{"formula": "BaF2(111) (Fm-3m)/GeTe(11-20) (R3m) junction", "xc": "ML-r²SCAN+rVV10 with HSE06 band edges", "valence offset (film less substrate) [eV]": -5.00}
{"formula": "LiRaPo2", "sg": "P4/nmm", "case": "(001) surface", "xc": "ML-r²SCAN+rVV10", "work function [eV]": 4.27}
{"formula": "interface of AlAs with Al0.1875Ga0.8125As0.875P0.125, pseudomorphic on GaAs(001)", "xc": "ML-HSE06 + SOC", "remark": "this method failed a lab check", "electron barrier from the first layer into the second [eV]": 0.11}
{"formula": "a-Ta30Ga7Te63", "xc": "ML-r²SCAN with HSE06's shift", "remark": "a learned potential made the glass; this method failed a lab check", "estimated Tauc gap [eV]": 1.37}
{"formula": "a-Ge45Sb6Se49", "xc": "ML-HSE06 hybrid DFT", "remark": "a learned potential made the glass", "estimated gap without tail states [eV]": 1.75}
{"formula": "V2GaC(10-10) (P6_3/mmc) contact on CdZnTe2(112) (P-4m2) [zincblende (110)]", "xc": "ML-r²SCAN+rVV10 with HSE06 band edges", "remark": "this method failed a lab check", "electron barrier [eV]": 0.54}
{"formula": "a-Mo41B45Co14", "xc": "ML-r2SCAN meta-GGA", "remark": "a learned potential made the glass; the modulus is about 15% above a fully relaxed glass's", "Young's modulus [GPa]": 266}
{"formula": "Pm-3m Sc3InN(100) on R-3m Bi2Te3(0001)", "xc": "ML-r²SCAN+rVV10 with HSE06 band edges", "remark": "this method failed a lab check", "electron barrier [eV]": -0.64}
{"formula": "Y3Cu11", "sg": "Cm", "xc": "ML-r2SCAN meta-GGA", "estimated band gap [eV]": 0.00}
{"formula": "Ca2PdGa6", "sg": "C2/m, No. 12", "xc": "ML-r2SCAN meta-GGA", "formation energy [eV per atom]": -0.50}
{"formula": "amorphous Ge31Sb11S58", "xc": "ML-r²SCAN+rVV10", "remark": "a learned potential made the glass", "density [g/cm³]": 3.47}
{"formula": "Mn", "sg": "Fm-3m, No. 225", "case": "dilute Zr solute", "xc": "ML-r2SCAN meta-GGA", "heat of solution from its element [eV]": 0.30}
{"formula": "Mg9Pt2Y", "sg": "P4/mmm, No. 123", "case": "Y and Mg on each other's sites, charge: 0", "xc": "ML-r2SCAN meta-GGA", "energy to exchange two nearby atoms [eV]": 0.59}
{"formula": "interface of In0.0625Al0.125Ga0.8125As0.75P0.25 with AlGaAs (Al content 50%), pseudomorphic on GaAs(001)", "xc": "ML-HSE06 + SOC", "remark": "this method failed a lab check", "hole barrier from the first layer into the second [eV]": 0.14}
{"formula": "Mo2O2BrCl5", "sg": "Pc, No. 7", "xc": "ML-r²SCAN+U", "remark": "without LO-TO splitting", "highest zone-center phonon frequency [cm⁻¹]": 938}
{"formula": "Ga2AsSb(110) covered by RhBi2", "xc": "ML-r2SCAN meta-GGA", "interface energy [J/m²]": 0.51}
{"formula": "Y7Zr5Ti8Au14N6", "sg": "F-43m", "case": "(110) surface", "xc": "ML-r2SCAN meta-GGA", "adsorption energy of OH by r2SCAN [eV]": -2.69}
{"formula": "a-Ge30Si8Se48Te14", "xc": "ML-HSE06 hybrid DFT", "remark": "a learned potential made the glass", "estimated gap without tail states [eV]": 1.89}
{"formula": "amorphous Al oxynitride with 34% N", "xc": "ML-r²SCAN+rVV10", "remark": "a learned potential made the glass", "formation energy [eV/atom]": -2.52}
{"formula": "BeMnGe2As4", "sg": "P-31m, No. 162", "xc": "ML-r²SCAN+rVV10", "shear modulus [GPa]": 39.3}
{"formula": "Al4Tl21Sb24As(0001) slab", "sg": "R-3m, No. 166", "xc": "ML-r²SCAN+rVV10", "surface energy [J/m²]": 0.34}
{"formula": "Lu2Si2O7", "sg": "P4_12_12, No. 92", "xc": "an ML model of a calculation of effective masses (r²SCAN on HSE06's structure, without spin-orbit coupling)", "mean hole mass [mₑ]": 9.2}
{"formula": "Rh(001) bonded to B-ended HfB2(0001) (aluminium diboride structure)", "xc": "ML-r²SCAN+rVV10", "remark": "this method failed a lab check", "work of separation [J/m²]": 5.68}
{"formula": "Mg2Cd3(TeO4)3(OH)2·2H2O", "sg": "Cmc2_1, No. 36", "xc": "ML-r2SCAN meta-GGA", "formation energy [eV per atom]": -1.42}
{"formula": "Mg5Si2As6", "sg": "Pbam, No. 55", "xc": "ML-r2SCAN meta-GGA", "mean electron effective mass [electron masses]": 0.232}
{"formula": "RbInSi2AgSbO9", "sg": "Pnma, No. 62", "xc": "ML-r2SCAN meta-GGA", "hole mass [m_e]": 11.0}
{"formula": "RbGaS2", "sg": "I-42d, No. 122", "xc": "ML-r²SCAN+rVV10", "bulk modulus [GPa]": 32.6}
{"formula": "amorphous As89Al6Ti5 oxide", "xc": "an ML model of a learned potential", "density [g/cm³]": 3.49}
{"formula": "melilite-type La2Be2GeO7", "xc": "ML-r2SCAN meta-GGA", "static dielectric constant": 12.3}
{"formula": "monolayer Bi2Se3 on Tl(0001)", "xc": "ML-r²SCAN+rVV10 with HSE06 band edges", "remark": "this method failed a lab check", "electron barrier [eV]": -0.89}
{"formula": "MoSc on amorphous SiO2", "xc": "ML-r2SCAN meta-GGA", "remark": "a learned potential made the glass", "unrelaxed work of separation [J/m²]": 3.20}
{"formula": "C", "sg": "P6_3/mmc, No. 194", "case": "dilute F at a substitutional site (FC)", "xc": "ML-r²SCAN+rVV10", "heat of solution from its element [eV]": 4.60}